Machine-learning estimates for known or invented materials:

When Au(111) on a MnP-type PtSi(111) substrate is calculated with ML-r2SCAN+rVV10 (remark: this method failed a lab check), the work of separation (WoS) is 2.3 J/m2. When CoAl(110) on MgO(001) (rock salt structure) is calculated with ML-r2SCAN+rVV10 (remark: this method failed a lab check), the work of separation (WoS) is 0.7 J/m2.